{"compound": "AlAs0.9375P0.0625–In0.75Al0.25P heterointerface, coherently strained to (110)-oriented InP", "method": "ML-HSE06 + SOC", "remark": "this method failed a lab check", "conduction-band edge of In0.75Al0.25P above that of AlAs0.9375P0.0625 [eV]": -0.2}
{"compound": "In0.0625Al0.4375Ga0.5As–In0.4375Ga0.5625P heterointerface, coherently strained to (001)-oriented Al0.875Ga0.125As", "method": "ML-HSE06 + SOC", "remark": "this method failed a lab check", "conduction-band edge of In0.4375Ga0.5625P above that of In0.0625Al0.4375Ga0.5As [eV]": -0.1}
{"compound": "In0.375Al0.625As0.625Sb0.375/In0.6875Al0.3125As0.125P0.875 on In0.875Al0.125As(001)", "method": "ML-HSE06 + SOC", "remark": "this method failed a lab check", "conduction-band edge of In0.6875Al0.3125As0.125P0.875 above that of In0.375Al0.625As0.625Sb0.375 [eV]": -0.2}
{"compound": "GaAs0.5P0.5–ZnSe heterointerface, coherently strained to (110)-oriented Ge", "method": "ML-HSE06 + SOC", "remark": "this method failed a lab check", "conduction-band edge of ZnSe above that of GaAs0.5P0.5 [eV]": -0.1}
{"compound": "GaAs0.3125P0.6875–Al0.125Ga0.875As0.9375P0.0625 heterointerface, coherently strained to (110)-oriented GaAs0.125P0.875", "method": "ML-HSE06 + SOC", "remark": "this method failed a lab check", "conduction-band edge of Al0.125Ga0.875As0.9375P0.0625 above that of GaAs0.3125P0.6875 [eV]": -0.2}
{"compound": "In0.4375Ga0.5625Sb/In0.0625Al0.625Ga0.3125Sb on GaSb(110)", "method": "ML-HSE06 + SOC", "remark": "this method failed a lab check", "conduction-band edge of In0.0625Al0.625Ga0.3125Sb above that of In0.4375Ga0.5625Sb [eV]": 0.5}
{"compound": "In0.75Ga0.25As/In0.4375Al0.0625Ga0.5As0.875Sb0.125 on GaSb(110)", "method": "ML-HSE06 + SOC", "remark": "this method failed a lab check", "conduction-band edge of In0.4375Al0.0625Ga0.5As0.875Sb0.125 above that of In0.75Ga0.25As [eV]": 0.1}
{"compound": "GaAs0.3125Sb0.6875–Si0.1875Ge0.78125Sn0.03125 heterointerface, coherently strained to (110)-oriented ZnS0.75Te0.25", "method": "ML-HSE06 + SOC", "remark": "this method failed a lab check", "conduction-band edge of Si0.1875Ge0.78125Sn0.03125 above that of GaAs0.3125Sb0.6875 [eV]": 0.0}
{"compound": "InAs–Hg0.4375Cd0.5625S0.5625Se0.4375 heterointerface, coherently strained to (110)-oriented GaSb", "method": "ML-HSE06 + SOC", "remark": "this method failed a lab check", "conduction-band edge of Hg0.4375Cd0.5625S0.5625Se0.4375 above that of InAs [eV]": -0.1}
{"compound": "AlAs0.1875Sb0.8125–In0.75Ga0.25As heterointerface, coherently strained to (001)-oriented GaSb", "method": "ML-HSE06 + SOC", "remark": "this method failed a lab check", "conduction-band edge of In0.75Ga0.25As above that of AlAs0.1875Sb0.8125 [eV]": -1.3}
{"compound": "InAs–In0.4375Al0.5625As0.5625Sb0.4375 heterointerface, coherently strained to (001)-oriented InP", "method": "ML-HSE06 + SOC", "remark": "this method failed a lab check", "conduction-band edge of In0.4375Al0.5625As0.5625Sb0.4375 above that of InAs [eV]": 1.0}
{"compound": "In0.5Al0.5As–In0.0625Al0.6875Ga0.25As0.5625Sb0.4375 heterointerface, coherently strained to (110)-oriented InAs", "method": "ML-HSE06 + SOC", "remark": "this method failed a lab check", "conduction-band edge of In0.0625Al0.6875Ga0.25As0.5625Sb0.4375 above that of In0.5Al0.5As [eV]": 0.5}
{"compound": "GaAs0.25Sb0.75–InAs0.125P0.875 heterointerface, coherently strained to (001)-oriented GaAs", "method": "ML-HSE06 + SOC", "remark": "this method failed a lab check", "conduction-band edge of InAs0.125P0.875 above that of GaAs0.25Sb0.75 [eV]": -0.4}
{"compound": "ZnS0.5Te0.5–In0.25Ga0.75As0.4375Sb0.5625 heterointerface, coherently strained to (001)-oriented InP", "method": "ML-HSE06 + SOC", "remark": "this method failed a lab check", "conduction-band edge of In0.25Ga0.75As0.4375Sb0.5625 above that of ZnS0.5Te0.5 [eV]": -0.6}
{"compound": "Al0.4375Ga0.5625As–GaAs0.5P0.5 heterointerface, coherently strained to (110)-oriented Ge", "method": "ML-HSE06 + SOC", "remark": "this method failed a lab check", "conduction-band edge of GaAs0.5P0.5 above that of Al0.4375Ga0.5625As [eV]": -0.2}
{"compound": "In0.25Al0.75N–In0.1875Al0.8125N heterointerface, coherently strained to (10−10)-oriented Al0.6875Ga0.3125N", "method": "ML-HSE06 + SOC", "remark": "this method failed a lab check", "conduction-band edge of In0.1875Al0.8125N above that of In0.25Al0.75N [eV]": 0.2}
{"compound": "In0.125Al0.875Sb–In0.375Ga0.625As0.375Sb0.625 heterointerface, coherently strained to (001)-oriented InAs", "method": "ML-HSE06 + SOC", "remark": "this method failed a lab check", "conduction-band edge of In0.375Ga0.625As0.375Sb0.625 above that of In0.125Al0.875Sb [eV]": -0.9}
{"compound": "In0.375Al0.5625Ga0.0625P–GaN heterointerface, coherently strained to (110)-oriented Ge", "method": "ML-HSE06 + SOC", "remark": "this method failed a lab check", "conduction-band edge of GaN above that of In0.375Al0.5625Ga0.0625P [eV]": -0.1}
{"compound": "AlP/In0.3125Al0.6875As0.5625Sb0.4375 on InP(001)", "method": "ML-HSE06 + SOC", "remark": "this method failed a lab check", "conduction-band edge of In0.3125Al0.6875As0.5625Sb0.4375 above that of AlP [eV]": 0.7}
{"compound": "In0.5Al0.0625Ga0.4375As–AlAs0.0625Sb0.9375 heterointerface, coherently strained to (001)-oriented GaAs0.25Sb0.75", "method": "ML-HSE06 + SOC", "remark": "this method failed a lab check", "conduction-band edge of AlAs0.0625Sb0.9375 above that of In0.5Al0.0625Ga0.4375As [eV]": 1.0}
{"compound": "In0.25Al0.75N–Al0.5625Ga0.4375N heterointerface, coherently strained to (0001)-oriented GaN", "method": "ML-HSE06 + SOC", "remark": "this method failed a lab check", "conduction-band edge of Al0.5625Ga0.4375N above that of In0.25Al0.75N [eV]": 0.6}
{"compound": "Si0.8125Ge0.125Sn0.0625–In0.4375Al0.375Ga0.1875As heterointerface, coherently strained to (001)-oriented GaAs0.4375P0.5625", "method": "ML-HSE06 + SOC", "remark": "this method failed a lab check", "conduction-band edge of In0.4375Al0.375Ga0.1875As above that of Si0.8125Ge0.125Sn0.0625 [eV]": 0.3}
{"compound": "In0.5Ga0.5As–In0.875Al0.125As heterointerface, coherently strained to (110)-oriented InAs", "method": "ML-HSE06 + SOC", "remark": "this method failed a lab check", "conduction-band edge of In0.875Al0.125As above that of In0.5Ga0.5As [eV]": 0.2}
{"compound": "In0.3125Ga0.6875As–Zn0.625Mg0.375Se heterointerface, coherently strained to (001)-oriented InP", "method": "ML-HSE06 + SOC", "remark": "this method failed a lab check", "conduction-band edge of Zn0.625Mg0.375Se above that of In0.3125Ga0.6875As [eV]": 0.7}